Ba9Zn6In2Au4 (space group I-4m2); ML-DFT (r2SCAN); estimated band-gap energy: 0.00 eV
LaMg₂Zr₄ScCo₄ (space group P4/mbm, #127); ML-DFT (r2SCAN); estimated band-gap energy: 0.00 eV
Ta5Si3 on α-Ga2O3(0001); ML-r2SCAN with HSE06 band edges (remark: this method failed a lab check); n-SBH: 0.51 eV
MgAg₇GeAu (space group P6₃/mmc, #194); ML-DFT (r2SCAN); formation energy: -0.01 eV per atom
TlGaSe₂ (space group I4/m, #87); ML-hybrid DFT (HSE06); optical dielectric constant: 7.65
Sr3Ca3Zn2Ga2 (space group Cmcm); ML-DFT (r2SCAN); estimated band-gap energy: 0.00 eV
SiSb2P4O12 (space group P21/m); ML-DFT (r2SCAN); G: 17.8 GPa
ZrSe₂ monolayer/Ta (111) interface; ML-r2SCAN+rVV10 with HSE06 band edges (remark: this method failed a lab check); n-SBH: 0.41 eV
AcVO4 (space group I41/amd); ML-DFT (r2SCAN); ion-clamped dielectric constant (r²SCAN): 3.69
Zr₃O (0001) [R3̄c] on AgAlSe₂ (101) [I4̄2d]; ML-r2SCAN+rVV10 with HSE06 band edges (remark: this method failed a lab check); n-SBH: 0.46 eV
BiMgCoO₅ (space group P2₁/c, #14), (111) facet, from the bulk band edges; ML-hybrid DFT (HSE06); ionization potential (IP): 7.93 eV
ZnSiO₃ (space group R3̄, #148); ML-hybrid DFT (HSE06); optical dielectric constant: 3.41
NaPr₃Zn₂ (space group P4̄, #81), neutral Zn vacancy defect (Vac_Zn), Zn-rich limit; ML-DFT (r2SCAN); ΔE_f: 1.07 eV
a-Al–Si–La–O–N (20.3 at.% Al, 16.3 at.% Si, 4.1 at.% La, 39.8 at.% O and 19.6 at.% N); ML-hybrid DFT (HSE06) (remark: a learned potential made the glass); estimated band gap (tail states included): 4.27 eV
amorphous Al68Ti19La13 oxide; ML-r2SCAN+rVV10 (remark: a learned potential made the glass); modulus of elasticity: 131 GPa
ZrRu₂ in contact with AlGaAs₂ (110); ML-r2SCAN with HSE06 band edges (remark: this method failed a lab check); n-SBH: 0.70 eV
In in Al at 450 K; ML-DFT (r2SCAN); GB segregation free energy: -0.52 eV
bilayer Sc2Te2O7F2; ML-r2SCAN+rVV10 (remark: this method failed a lab check); W_sep: 0.486 J/m2
monolayer PtSe2 on PdBi2; ML-r2SCAN+rVV10 with HSE06 band edges (remark: this method failed a lab check); n-SBH: 0.56 eV
CsKMg2F6 (space group Cmcm), (110) surface; ML-r2SCAN+rVV10; surface formation energy: 0.64 J/m2
SmPd2Ga3 (space group P6/mmm); ML-DFT (r2SCAN); formation energy: -0.80 eV per atom
ScNiSb (space group F4̄3m, #216), substitutional Te impurity at the Sb site (Te_Sb); ML-r2SCAN with HSE06 band edges (remark: further charges may be stable); donor level (+/0) above E_v: 0.34 eV
Al₀.₅₆₂₅Ga₀.₄₃₇₅Sb/InAs heterojunction on a (001) InAs₀.₆₈₇₅P₀.₃₁₂₅ substrate; ML-HSE06+SOC (remark: this method failed a lab check); barrier height for electrons going from Al₀.₅₆₂₅Ga₀.₄₃₇₅Sb to InAs: -1.28 eV
monolayer SnS on Ir(110); ML-r2SCAN+rVV10; unrelaxed interfacial cleavage energy: 3.60 J/m2